{"compound": "trigonal Li3Ni2Tl4", "space_group": "P-3m1", "method": "ML-r2SCAN, quasi-harmonic to first order", "α_V/3 at 300 K (r2SCAN) [10⁻⁶/K]": 31}
{"compound": "tetragonal Ta8Ge", "space_group": "I4/mmm", "method": "ML-r2SCAN, quasi-harmonic to first order", "α_V/3 at 300 K (r2SCAN) [10⁻⁶/K]": 7}
{"compound": "orthorhombic Be4Al2O7", "space_group": "C2221", "method": "ML-r2SCAN, quasi-harmonic to first order", "α_V/3 at 300 K (r2SCAN) [10⁻⁶/K]": 4}
{"compound": "bixbyite Tm2O3", "method": "ML-r²SCAN", "average linear thermal expansivity at T = 300 K [10⁻⁶/K]": 6}
{"compound": "Ba9Sr3TiP2O2", "space_group": "I4/mmm", "method": "ML-r²SCAN", "average linear thermal expansivity at T = 300 K [10⁻⁶/K]": 17}
{"compound": "rhombohedral Lu4TiSn3O14", "space_group": "R-3m", "method": "ML-r2SCAN, quasi-harmonic to first order", "α_V/3 at 300 K (r2SCAN) [10⁻⁶/K]": 10}
{"compound": "rhombohedral ZnFe2O4", "space_group": "R-3", "method": "ML-r2SCAN, quasi-harmonic to first order", "α_V/3 at 300 K (r2SCAN) [10⁻⁶/K]": 1}
{"compound": "Nb4S5", "space_group": "I4/m", "method": "ML-r2SCAN, quasi-harmonic to first order", "α_V/3 at 300 K (r2SCAN) [10⁻⁶/K]": 9}